ML estimates (not calculations)

CaMgTl (space group P-62m), neutral Vac(Tl), Tl-rich
functional: ML-r2SCAN
formation energy: 1.39 eV

InNb3O9 (space group P2_1), neutral Vac(In), In-rich
functional: ML-r2SCAN+rVV10
formation energy: 8.14 eV

Y2Zr2Cu2O (space group I4/mmm), neutral Vac(Cu), Cu-rich
functional: ML-r2SCAN
formation energy: 1.27 eV

PtAs6Be6 (space group Amm2), neutral Vac(Be), Be-rich
functional: ML-r2SCAN
formation energy: 1.10 eV

SnTi2O6 (space group C2/c), neutral O vacancy, O-rich
functional: ML-r2SCAN
formation energy: 3.94 eV

PtAu2F8 (space group P-1), neutral Vac(F), F-rich
functional: ML-r2SCAN+rVV10
formation energy: 2.47 eV

RhAcO3 (space group I4/mmm), neutral Vac(O), O-rich
functional: ML-r2SCAN
formation energy: 3.53 eV

Bi(SH)S (space group Pnma), neutral Vac(H), H-rich
functional: ML-r2SCAN+rVV10
formation energy: 1.35 eV

Sr3Ca3Ti4B4O20 (space group P-1), neutral Vac(Sr), Sr-rich
functional: ML-r2SCAN
formation energy: 9.85 eV

Ba12Ga7O (space group R-3), neutral Vac(O), O-rich
functional: ML-r2SCAN
formation energy: 5.48 eV

Ti3W13 (space group C2/m), neutral Vac(W), W-rich
functional: ML-r2SCAN
formation energy: 3.64 eV

ordered Hf0.5Zr1.5C (space group R3m), neutral Vac(C), C-rich
functional: ML-r2SCAN
formation energy: 2.93 eV

CuGe2 (space group P4/mmm), neutral Vac(Ge), Ge-rich
functional: ML-r2SCAN
formation energy: 0.07 eV

ScTi4N4 (space group Pnma), neutral Vac(N), N-rich
functional: ML-r2SCAN
formation energy: 3.91 eV

CaMn2B3C14 (space group Cmmm), neutral Vac(B), B-rich
functional: ML-r2SCAN
formation energy: 3.29 eV

NpO3 (space group P31m), neutral Vac(O), O-rich
functional: ML-r2SCAN
formation energy: 2.16 eV

CaFe2O4-type BaGd2O4, neutral Vac(O), O-rich
functional: ML-r2SCAN
formation energy: 6.84 eV

Fr2PbO3 (space group Cmcm), neutral Vac(O), O-rich
functional: ML-r2SCAN
formation energy: 1.63 eV

KNiH3 (space group P-62m), neutral Ni vacancy, Ni-rich
functional: ML-r2SCAN
formation energy: 1.00 eV

Ba2Te3O10 (space group C2/m), neutral Vac(O), O-rich
functional: ML-r2SCAN
formation energy: 1.37 eV

Mn2GeSi (space group P21), neutral Mn vacancy, Mn-rich
functional: ML-r2SCAN
formation energy: 1.12 eV

Ir6CuO8 (space group Fm-3m), neutral Vac(Ir), Ir-rich
functional: ML-r2SCAN
formation energy: -0.18 eV

K4As2O7 (space group C2/c), neutral Vac(O), O-rich
functional: ML-r2SCAN
formation energy: 2.40 eV

La2ZrO5 (space group R-3m), neutral Vac(La), La-rich
functional: ML-r2SCAN
formation energy: 12.61 eV